Values estimated by a neural network:

With ML-HSE06 with spin–orbit coupling, we obtain for the junction between AlAs0.125P0.875 and In0.1875Al0.4375Ga0.375As0.8125P0.1875 on GaAs(001) (remark: this method failed a lab check) an electron barrier from the first layer into the second of 0.58 eV.
With ML-HSE06 with spin–orbit coupling, we obtain for the junction between In0.4375Al0.375Ga0.1875As and AlAs0.75Sb0.25 on InP(001) (remark: this method failed a lab check) an electron barrier from the first layer into the second of 0.33 eV.
With ML-HSE06 with spin–orbit coupling, we obtain for the junction between Al0.125Ga0.875P and ZnS0.5625Te0.4375 on GaAs(001) (remark: this method failed a lab check) an electron barrier from the first layer into the second of 0.35 eV.
With ML-HSE06 with spin–orbit coupling, we obtain for the junction between Al0.5In0.5N and In0.875Al0.125As on GaSb(001) (remark: this method failed a lab check) an electron barrier from the first layer into the second of -0.33 eV.
Calculations on the junction between Ge0.875Sn0.125 and Si0.0625Ge0.9375 on Si(110) with ML-HSE06 with spin–orbit coupling (remark: this method failed a lab check) yield an electron barrier from the first layer into the second of 0.26 eV.
With ML-HSE06 with spin–orbit coupling, we obtain for In0.1875Ga0.8125As/In0.8125Al0.1875As on In0.75Ga0.25As(001) (remark: this method failed a lab check) an electron barrier from the first layer into the second of 0.06 eV.
With ML-HSE06 with spin–orbit coupling, we obtain for the junction between AlAs0.625Sb0.375 and Si0.71875Ge0.28125 on GaAs(110) (remark: this method failed a lab check) an electron barrier from the first layer into the second of 0.01 eV.
Calculations on the junction between Zn0.25Cd0.75Se and InP on InP(001) with ML-HSE06 with spin–orbit coupling (remark: this method failed a lab check) yield an electron barrier from the first layer into the second of 0.20 eV.
With ML-HSE06 with spin–orbit coupling, we obtain for the junction between Cd0.8125Mg0.1875Te and Zn0.3125Mg0.6875Te on CdTe(001) (remark: this method failed a lab check) an electron barrier from the first layer into the second of 0.59 eV.
Calculations on the junction between In0.1875Al0.8125As0.9375P0.0625 and GaAs0.0625P0.4375Sb0.5 on Ge(001) with ML-HSE06 with spin–orbit coupling (remark: this method failed a lab check) yield an electron barrier from the first layer into the second of 0.21 eV.
Calculations on GaAs/InAs on InP(001) with ML-HSE06 with spin–orbit coupling (remark: this method failed a lab check) yield an electron barrier from the first layer into the second of -0.39 eV.
Calculations on the junction between GaAs0.1875Sb0.8125 and Al0.5Ga0.5As on AlAs0.1875Sb0.8125(001) with ML-HSE06 with spin–orbit coupling (remark: this method failed a lab check) yield an electron barrier from the first layer into the second of -0.02 eV.
Calculations on the junction between Al0.75Ga0.25Sb and GaAs on InP(001) with ML-HSE06 with spin–orbit coupling (remark: this method failed a lab check) yield an electron barrier from the first layer into the second of -0.63 eV.
Calculations on the junction between In0.9375Ga0.0625As and GaAs0.5625Sb0.4375 on In0.375Al0.625As(001) with ML-HSE06 with spin–orbit coupling (remark: this method failed a lab check) yield an electron barrier from the first layer into the second of 0.64 eV.
Calculations on Hg0.125Mg0.875S0.75Te0.25/ZnSe on InP(110) with ML-HSE06 with spin–orbit coupling (remark: this method failed a lab check) yield an electron barrier from the first layer into the second of -0.24 eV.
With ML-HSE06 with spin–orbit coupling, we obtain for the junction between AlAs0.3125Sb0.6875 and In0.125Ga0.875Sb on InP(001) (remark: this method failed a lab check) an electron barrier from the first layer into the second of -0.07 eV.
Calculations on In0.5Ga0.5P/In0.25Al0.75As0.1875P0.8125 on GaAs(001) with ML-HSE06 with spin–orbit coupling (remark: this method failed a lab check) yield an electron barrier from the first layer into the second of -0.17 eV.
Calculations on the junction between In0.1875Ga0.8125As and In0.4375Ga0.5625As0.9375P0.0625 on InAs(001) with ML-HSE06 with spin–orbit coupling (remark: this method failed a lab check) yield an electron barrier from the first layer into the second of 0.00 eV.
Calculations on the junction between Al0.1875Ga0.8125As0.875P0.125 and GaAs on GaAs(110) with ML-HSE06 with spin–orbit coupling (remark: this method failed a lab check) yield an electron barrier from the first layer into the second of -0.17 eV.
Calculations on the junction between In0.25Al0.75P and In0.25Al0.75As0.3125P0.6875 on GaAs(001) with ML-HSE06 with spin–orbit coupling (remark: this method failed a lab check) yield an electron barrier from the first layer into the second of 0.11 eV.
Calculations on Zn0.8125Cd0.1875S/In0.125Al0.8125Ga0.0625As0.375P0.625 on GaAs(001) with ML-HSE06 with spin–orbit coupling (remark: this method failed a lab check) yield an electron barrier from the first layer into the second of 0.08 eV.
With ML-HSE06 with spin–orbit coupling, we obtain for the junction between AlAs0.8125Sb0.1875 and Al0.5Ga0.5As0.8125Sb0.1875 on InP(001) (remark: this method failed a lab check) an electron barrier from the first layer into the second of 0.10 eV.
Calculations on the junction between In0.125Ga0.875N and Al0.125Ga0.875N on AlN(0001) with ML-HSE06 with spin–orbit coupling (remark: this method failed a lab check) yield an electron barrier from the first layer into the second of 0.56 eV.
With ML-HSE06 with spin–orbit coupling, we obtain for the junction between ZnO and In0.125Ga0.875N on GaN(0001) (remark: this method failed a lab check) an electron barrier from the first layer into the second of 0.00 eV.
Calculations on the junction between Zn0.25Cd0.75Se and AlAs0.4375Sb0.5625 on InP(001) with ML-HSE06 with spin–orbit coupling (remark: this method failed a lab check) yield an electron barrier from the first layer into the second of 0.98 eV.
Calculations on the junction between In0.625Al0.375P and Al0.25Ga0.75As on AlAs(110) with ML-HSE06 with spin–orbit coupling (remark: this method failed a lab check) yield an electron barrier from the first layer into the second of -0.04 eV.
Calculations on In0.375Ga0.625As0.8125Sb0.1875/In0.5Al0.5As0.5Sb0.5 on GaP0.625Sb0.375(001) with ML-HSE06 with spin–orbit coupling (remark: this method failed a lab check) yield an electron barrier from the first layer into the second of 0.44 eV.
With ML-HSE06 with spin–orbit coupling, we obtain for AlN/In0.375Al0.625N on AlN(0001) (remark: this method failed a lab check) an electron barrier from the first layer into the second of -1.58 eV.
With ML-HSE06 with spin–orbit coupling, we obtain for the junction between In0.125Ga0.875As0.125Sb0.875 and In0.125Al0.625Ga0.25Sb on Al0.8125Ga0.1875Sb(001) (remark: this method failed a lab check) an electron barrier from the first layer into the second of 0.76 eV.
Calculations on the junction between Al0.875Ga0.125Sb and In0.625Ga0.375P on InP(001) with ML-HSE06 with spin–orbit coupling (remark: this method failed a lab check) yield an electron barrier from the first layer into the second of -0.46 eV.
Calculations on the junction between ZnS0.125Se0.875 and Ge0.96875Sn0.03125 on GaAs(001) with ML-HSE06 with spin–orbit coupling (remark: this method failed a lab check) yield an electron barrier from the first layer into the second of -0.13 eV.
With ML-HSE06 with spin–orbit coupling, we obtain for the junction between In0.75Ga0.25As0.4375P0.5625 and AlP0.3125Sb0.6875 on In0.25Al0.75Sb(001) (remark: this method failed a lab check) an electron barrier from the first layer into the second of 0.73 eV.